IrRb2Cs2O4 [C2/m]
functional: ML-DFT-r2SCAN
separation between the lowest conduction band and the next one of the same spin: 0.05 eV

La4SiN2O12 [P-3m1], (11-20) facet
functional: ML-DFT-r2SCAN
filled surface-state position with respect to the VB maximum: 0.206 eV

P63/mmc WSe2(0001) on Cc Ga2Se3(010)
functional: ML-r²SCAN+rVV10 with HSE06 band edges
ΔEc (film relative to the substrate): -0.01 eV

Rh9Fe6O13 [P6322]
functional: ML-DFT-r2SCAN
absorptance averaged over the solar spectrum in the opaque limit: 51.2 %